A fitted model's guesses for possibly hypothetical materials (not first-principles results).

We ran ML-r²SCAN+rVV10 with HSE06 band edges on monolayer BiOI on VTe2 (remark: this method failed a lab check) and found that its n-type barrier height is 0.05 eV.
When a (001) slab of Ga$_5$Pt$_3$ (P2/m) is calculated with ML-DFT (r2SCAN), the surface energy per unit area is 0.98 J/m².